For BaY2S4: ML-estimated polycrystalline bulk modulus ≈ 58 gigapascals
For Ho0.75Y0.25VO4: ML-estimated polycrystalline bulk modulus ≈ 140 gigapascals
For MoO4S: ML-estimated polycrystalline bulk modulus ≈ 35 gigapascals
For HRuS2: ML-estimated polycrystalline bulk modulus ≈ 100 gigapascals